Machine-learning estimates for known or invented materials (not calculations)

When ZrAuEr (space group P6₃mc) is calculated with ML-r2SCAN, the ε2^inter(1.5 eV) is 25.7.
When USbP (space group P4/nmm) is calculated with ML-r2SCAN, the ε2^inter(1.5 eV) is 23.4.
We ran ML-r2SCAN on SnGaAu₂Ca (space group P4/nmm) and found that its ε2^inter(1.5 eV) is 18.8.
We ran ML-r2SCAN on Pt₁₂CoGaZn₂ (space group P3̄1m) and found that its ε2^inter(1.5 eV) is 35.4.
When Ba3Pt2Rh9 (space group Immm) is calculated with ML-r2SCAN, the ε2^inter(1.5 eV) is 32.1.
We ran ML-r2SCAN on Zr7NbC8 (space group Fm-3m) and found that its ε2^inter(1.5 eV) is 12.8.
When PtW₇ (space group R3̄m) is calculated with ML-r2SCAN, the ε2^inter(1.5 eV) is 35.4.
We ran ML-r2SCAN on Sn₂Pd₃Ni₃ (space group Pmmm) and found that its ε2^inter(1.5 eV) is 47.0.
We ran ML-r2SCAN+rVV10 on Sn₂Os₈Nb₃Sc₃ (space group Pm3̄m) and found that its ε2^inter(1.5 eV) is 22.3.
We ran ML-r2SCAN on Be₂RuMg (space group Cmcm) and found that its ε2^inter(1.5 eV) is 24.6.
We ran ML-r2SCAN on MnTaRh2 (space group Pmm2) and found that its ε2^inter(1.5 eV) is 27.5.
When Mg₄Zn₂Ni₂La₃ (space group Immm) is calculated with ML-r2SCAN, the ε2^inter(1.5 eV) is 27.1.
When BaAc4Ag5 (space group P4/mmm) is calculated with ML-r2SCAN, the ε2^inter(1.5 eV) is 10.5.
When MgNi₂Sc (space group R3m) is calculated with ML-r2SCAN, the ε2^inter(1.5 eV) is 19.1.
We ran ML-r2SCAN on AlCu₄Hf (space group F4̄3m) and found that its ε2^inter(1.5 eV) is 56.3.
We ran ML-r2SCAN on ordered ScGa₀.₈Al₀.₂ (space group P4/mmm) and found that its ε2^inter(1.5 eV) is 38.2.
When MgTi3Ga2Co (space group P4mm) is calculated with ML-r2SCAN, the ε2^inter(1.5 eV) is 29.4.
When Fe₂Zn₃V₁₂MgC₆ (space group P6̄m2) is calculated with ML-r2SCAN, the ε2^inter(1.5 eV) is 30.5.
We ran ML-r2SCAN on Hf2CrPd (space group P4/mmm) and found that its ε2^inter(1.5 eV) is 22.7.
We ran ML-r2SCAN on InIr₅Nb₄ (space group P4/mmm) and found that its ε2^inter(1.5 eV) is 14.6.
When Al₈Cu₄U (space group I4/mmm) is calculated with ML-r2SCAN, the ε2^inter(1.5 eV) is 41.0.
When AgCsF₃ (space group I4/mcm) is calculated with ML-r2SCAN, the ε2^inter(1.5 eV) is 1.81.
When Rh₄Ga₄ScMg₄Y₃ (space group Cm) is calculated with ML-r2SCAN, the ε2^inter(1.5 eV) is 21.1.
When GaRh₃Mg₃ (space group Immm) is calculated with ML-r2SCAN, the ε2^inter(1.5 eV) is 21.8.
When BaCdCu2Sb2 (space group P-3m1) is calculated with ML-r2SCAN+rVV10, the ε2^inter(1.5 eV) is 12.3.
We ran ML-r2SCAN on Mg4Zn8Pd4Au (space group C2/c) and found that its ε2^inter(1.5 eV) is 17.5.
When Zr2CaPt (space group P4/mmm) is calculated with ML-r2SCAN, the ε2^inter(1.5 eV) is 25.9.
We ran ML-r2SCAN on Ca2Rh3P3 (space group Pmmn) and found that its ε2^inter(1.5 eV) is 21.2.
When Nb4Co9Mo2 (space group I4/mmm) is calculated with ML-r2SCAN, the ε2^inter(1.5 eV) is 38.6.
When Ti2Al12BiAs (space group P4/mmm) is calculated with ML-r2SCAN, the ε2^inter(1.5 eV) is 44.3.
We ran ML-r2SCAN+rVV10 on RhSrB (space group P4/nmm) and found that its ε2^inter(1.5 eV) is 12.4.
When Sc4AlInPt6 (space group Cmmm) is calculated with ML-r2SCAN, the ε2^inter(1.5 eV) is 13.1.